Estimates for ideal, clean interfaces

cerium(001)/niobium nitride (001) (rock salt type) interface; estimated r2SCAN+rVV10 (remark: this method has passed no lab check, and failed one on pairs that react); interface separation energy: 2.35 J m-2
film of delafossite PtCoO2(0001) on tetragonal copper aluminum diselenide (103); estimated r2SCAN+rVV10 (remark: this method failed a lab check: work of separation); work of separation per unit area: 3.43 J m-2
I4/mmm Sr2ZnN2(110) on I-42d ZnSiAs2(101); estimated r2SCAN+rVV10; work of separation per unit area: 0.87 J m-2
Pm-3m MgAu(111) on P21/m ZrTe3(001); estimated r2SCAN+rVV10; work of separation per unit area: 0.96 J m-2